These calculated values have been blurred a little, so none is exact

Crystal; Space group; Case; Functional; Remark; Result
hafnon (HfSiO4); -; La_Hf substitution paired with Ti in place of one Hf atom; approximate HSE06; -; complex binding energy, La_Hf(-1) + Ti_Hf(-2) → La_Hf–Ti_Hf(-3) -0.92 eV
HfZrO4; Pc; silicon on the hafnium site beside a F_O substitution, an ordered alloy; approximate HSE06; -; binding energy when E_F lies at mid-gap 1.14 eV
bulk 2H-WSe2; -; W vacancy with one H atom in an interstitial position as its nearest neighbour; approximate HSE06; -; binding energy of the pair in charge state -2 1.74 eV
In2O3; -; Cl in interstitial configuration in the -1 charge state, bixbyite; approximate r2SCAN; -; migration barrier (in all three dimensions) 2.14 eV
wurtzite GaN; -; S_N-N_i pair; approximate HSE06; -; CBM-referenced depth of ε(+1/0) 2.53 eV
C; -; 0 state of mobile interstitial Si, diamond-cubic, unpaired electrons: 2; approximate HSE06; "If the spin changes on the way, to 0 unpaired electrons, the barrier in r2SCAN could be as low as 4.75 eV; If the spin changes on the way, to 0 unpaired electrons, the barrier in HSE06 could be as low as 4.83 eV, or lower if opposite spins part"; diffusion barrier (in all three dimensions) 6.67 eV
zinc-blende InP; F-43m; Se substituting for P beside a P_In substitution; approximate HSE06; -; charge-conserving binding energy for P_In(+1) + Se_P(+1) → P_In–Se_P(+2) -0.08 eV
zinc-blende BAs; -; vacancy on the arsenic site next to a V_B vacancy; approximate HSE06; "v_As–v_B can rearrange into a lower defect; v_As(+1) can rearrange into a lower defect"; energy gain upon v_As(+1) + v_B(0) → v_As–v_B(+1) 2 eV
c-Si; -; complex of substitutional Zn on the Si sublattice and a Ni atom at an interstitial site; approximate HSE06; at or just beyond a band edge in HSE06; +1/0 charge-state transition energy above the VBM 0.72 eV
rock-salt MgO; -; Mg monovacancy immediately neighbouring substitutional Li on the Mg site; approximate HSE06; the host may rearrange around Li_Mg–v_Mg(+1); transition level above valence band (+1/0) 0.2 eV
bixbyite Sc2O3; -; substitutional N on the O site and a vacancy on the O sublattice on neighbouring sites; approximate HSE06; N_O–v_O(+6) may not be converged; +6/+4 level, VBM-referenced 0.53 eV
crystalline InGaZnO4, with Ga and Zn ordered in rows; -; Sn on Ga's site next to Sn on Ga's site; approximate HSE06; -; binding energy for all-neutral constituents -0.94 eV
quartz (SiO2); P3221; Mg occupying one Si site in the first coordination shell of one Mg atom in place of a host Si atom; approximate HSE06; Mg_Si–Mg_Si can rearrange into a lower defect; energy gain upon Mg_Si(-1) + Mg_Si(-1) → Mg_Si–Mg_Si(-2) 0.6 eV
α-Al2O3; R-3c; one Hf atom in place of a host Al atom with the H_i defect as its nearest neighbour; approximate HSE06; -; defect-pair binding energy for Hf_Al(-1) + H_i(-1) → Hf_Al–H_i(-2) 1.23 eV
cubic Y2O3; Ia-3; Hf on Y's site next to Si on Y's site; approximate HSE06; some electrons of Si_Y(-2) may be the host's own; binding energy with the Fermi level at the conduction band's bottom 0.8 eV
baddeleyite (ZrO2); -; Mg substituting for Zr next to a Ti atom occupying a Zr site; approximate HSE06; -; energy gain upon Mg_Zr(-2) + Ti_Zr(-1) → Mg_Zr–Ti_Zr(-3) -0.32 eV
ZnSe; -; Co_int in charge state +1, zinc-blende, unpaired electrons: 2; approximate r2SCAN; -; migration enthalpy (in all three dimensions) 0.49 eV
4H-SiC; -; H interstitial; approximate HSE06; -; E(+1/-1) − E_VBM 1.44 eV
litharge-type SnO; -; F_O-V_O pair; approximate HSE06; -; energy gain upon F_O(+1) + v_O(0) → F_O–v_O(+1) 0.26 eV
InGaAs2; P-4m2; Ni migration by the interstitial mechanism, ordered zinc-blende, charge 0; approximate r2SCAN; -; rate-limiting migration barrier (in all three dimensions) 0.53 eV
cubic BN; -; Si_B-Si_B pair; approximate HSE06; -; energy released by the reaction Si_B(-1) + Si_B(+1) → Si_B–Si_B(0) 2.48 eV
rhombohedral LaAlO3; R-3c; single H interstitial with the Sr_La substitutional defect as its nearest neighbour; approximate HSE06; -; 0/-2 level, VBM-referenced 4.82 eV
polar orthorhombic HfO2; -; Si_Hf-O_i pair; approximate HSE06; -; defect-pair binding energy for Si_Hf(0) + O_i(-2) → Si_Hf–O_i(-2) 1.18 eV
zinc-blende SiGe; -; complex of B occupying one Ge site and an empty Si lattice site at nearest-neighbour separation, an ordered alloy; approximate HSE06; -; pair binding energy (B_Ge(-1) + v_Si(0) → B_Ge–v_Si(-1)) 0.3 eV